Calculated results with some random noise added

monoclinic HfO2, Nb on Hf's site next to Sr on Hf's site by approximate HSE06 (remark: the host may rearrange around Nb_Hf–Sr_Hf(+1)) → transition level above valence band (+1/-1) 0.95 eV